Machine-learning estimates, not calculations

monoclinic Pt3Si(110)/trigonal Ti2O(10-10)
functional: ML-r²SCAN+rVV10
ideal work of separation: 5.3 J/m^2

trigonal Te(10-10)/rhombohedral CuGaO2(01-12)
functional: ML-r²SCAN+rVV10
ideal work of separation: 0.5 J/m^2

I4/mmm OsAl2(110) on I41/a BaMoO4(001)
functional: ML-r²SCAN+rVV10
ideal work of separation: 0.9 J/m^2

rhombohedral MoB2(01-12)/hexagonal Ta2AlC(0001)
functional: ML-r²SCAN+rVV10
ideal work of separation: 4.5 J/m^2